Estimated by a model fitted to DFT

Calculations on Zr(0001) on TaN(110) (rock salt structure) with ML-r2SCAN+rVV10 (remark: this method has passed no lab check, and failed one on pairs that react) yield an interfacial work of separation of 4.33 J/m^2.